Estimates, from a fitted model

# ML-estimated mean atomic volume [Å³/atom]; ML-estimated Debye temperature Θ_D [kelvins]; ML-estimated energy of formation [eV per atom]; ML-estimated thermal conductivity κ [W/(cm K)]
ScTlCdHgS4, 23.4 190 -0.98 0.0071
TaSiPd, 14.76 340 -0.63 0.097
Cs2F6RbSc, 20.5 230 -3.58 0.0091
Ce3O5, 15.47 380 -3.80 0.0431
Fe2MoO6, 10.97 520 -1.78 0.062
KCuHSO5, 12.03 360 -1.54 0.0200
CsLuZnSe3, 29.2 170 -1.59 0.0098
PtS3, 19.19 250 -0.31 0.198
KHoZnTe3, 32.7 160 -1.21 0.0098
DyAu0.04Ni1.96Ga2, 16.22 280 -0.60 0.245
tetragonal H12NiO2N2Cl4 (space group P42/mnm, tetragonal), 10.86 340 -0.81 0.0146
CaZnSbHO5 (space group P212121), 11.20 450 -2.06 0.0253
CaYbSi4N7, 11.22 690 -1.53 0.101
K2FeO2F, 16.62 340 -2.14 0.0264
HfAl0.6Ga1.4, 17.34 360 -0.50 0.225
CaBe2As2O8, 11.63 510 -2.40 0.0318
CoH10I5N2O, 17.39 170 -0.50 0.0122
LaZrF7, 15.94 320 -4.18 0.0229
CeNi4Si2, 14.05 370 -0.67 0.117
LaBNi2.99W0.01, 13.61 330 -0.43 0.200
BaAuGe, 27.6 190 -0.69 0.0377
Bi2N, 23.4 150 0.34 0.078
RbFeZnSe3, 27.4 180 -0.87 0.0144
hexagonal Ba3Ti4Nb6O26 (space group P-62m, hexagonal), 13.77 450 -3.13 0.0183